Co$_{2}$Cs$_{3}$Fe$_{20}$Ni$_{3}$Rb$_{2}$Rh$_{10}$ (space group R$\bar{3}$m) was studied in ML-r²SCAN, where its average volume per atom equals 18.4 Å³/atom.
Within ML-r²SCAN, FeMg$_{5}$Rh$_{2}$TiZn$_{8}$ (space group Pbam) is found to have an average volume per atom of 15.2 Å³/atom.